Fe–Hf–Si–B glass (77 at.% Fe, 5 at.% Hf, 15 at.% Si and 3 at.% B) by ML-r2SCAN (remark: a learned potential made the glass) => formation energy -0.04 eV/atom
P2Te3 (space group C2/m), (100) surface, from the bulk band edges by ML-r2SCAN+rVV10 => ionization energy 4.77 eV